trigonal Ca3Mg3In2AgPt3 in #164 | ML-r²SCAN | shear modulus 24.8 GPa
rhombohedral GaRhO3 in #148 | ML-r²SCAN | shear modulus 92 GPa
triclinic La6NiW2O13Cl5 in #2 | ML-r2SCAN+rVV10 | shear modulus 47.8 GPa
Sc3CO2 in C2/c | ML-r²SCAN | shear modulus 137 GPa